Approximate values from a learned model for possibly hypothetical materials.

Q: What does ML-RPBE give for a (010) slab of CaNiSn intermetallic (C2/m, monoclinic)?
A: The adsorption energy of COOH by RPBE is -1.51 eV.

Task: estimate the ML-r2SCAN result for a (001) slab of Sr₂Cu₃GaSn₄ intermetallic (P4̄m2, tetragonal).
Answer: surface energy 0.87 J/m2

Q: What does ML-r2SCAN give for Sr4Te2SeS (P2/m)?
A: The electronic permittivity by r2SCAN is 4.98.

Task: estimate the ML-r2SCAN result for Sr3ZnAl4 (P63mc).
Answer: bulk modulus 40.3 GPa

Q: What does ML-HSE06 + spin-orbit coupling give for the GaAs₁₋ₓPₓ (x = 0.625)/In₀.₈₁₂₅Ga₀.₁₈₇₅As₀.₅P₀.₅ interface on GaAs(001) (remark: this method failed a lab check)?
A: The hole barrier from the first layer into the second is -0.17 eV.

Task: estimate the ML-r2SCAN result for SrGa intermetallic (Pm3̄m, cubic).
Answer: estimated band gap 0.00 eV

Task: estimate the ML-r2SCAN+rVV10 result for melt-quenched amorphous Sc₂₁.₅P₁₃.₂O₆₅.₃ (remark: a learned potential made the glass).
Answer: formation energy -3.28 eV/atom

Q: What does ML-r2SCAN give for MgTi4Ni5 (P4/mmm)?
A: The formation energy is -0.33 eV/atom.